Values estimated by a neural network for possibly hypothetical materials:

When CdBeI4 in C2/m is calculated with ML-r2SCAN+rVV10 shifted to the HSE06 gap, the refractive index at 589 nm is 2.20. We ran ML-r2SCAN+U shifted to the HSE06 gap on FeNi3Li3O8 in P-1 and found that its refractive index at 589 nm is 2.77. When Al5AgS8 in P-42m is calculated with ML-r2SCAN+rVV10 shifted to the HSE06 gap, the refractive index at 589 nm is 2.27. When SnPdS3 in C2/m is calculated with ML-r2SCAN+rVV10 shifted to the HSE06 gap, the refractive index at 589 nm is 3.03. When BeNaKH4 in P63 is calculated with ML-r2SCAN shifted to the HSE06 gap, the refractive index at 589 nm is 1.64. We ran ML-r2SCAN+rVV10 shifted to the HSE06 gap on LiRbBrCl in Cmcm and found that its refractive index at 589 nm is 1.66. When VN2F4 in P2/m is calculated with ML-r2SCAN+U+rVV10 shifted to the HSE06 gap, the refractive index at 589 nm is 1.53. When AgNa2Rb2KO3 in P21/c is calculated with ML-r2SCAN shifted to the HSE06 gap, the refractive index at 589 nm is 1.87. We ran ML-r2SCAN+rVV10 shifted to the HSE06 gap on Y4H9P3O6 in P1 and found that its refractive index at 589 nm is 2.13. When Sn2CeBa3O9 in P-3m1 is calculated with ML-r2SCAN shifted to the HSE06 gap, the refractive index at 589 nm is 2.04. We ran an ML model of an independent-particle absorption spectrum (r2SCAN+rVV10, shifted to HSE06's gap) on AgAsS2 in Pnma and found that its refractive index at 589 nm is 3.53. We ran ML-r2SCAN+U+rVV10 shifted to the HSE06 gap on Mn5HgF12 in C2/m and found that its refractive index at 589 nm is 1.62.